Estimated by a model fitted to DFT

{"formula": "ZrTe3(10-1) (P21/m)/MoN(10-11) (P63mc)", "xc": "ML-r²SCAN+rVV10", "ideal work of separation [J/m2]": 1.75}
{"formula": "P42/mnm FeGa3(111) on P63/mmc BaAgP(0001)", "xc": "ML-r²SCAN+rVV10", "ideal work of separation [J/m2]": 1.28}